| crystal | space group | theory | E_coh per atom [eV per atom] |
|---|---|---|---|
| Sr3Y2Hf4BiP6 | Cmmm, orthorhombic | ML-r²SCAN | 5.2 |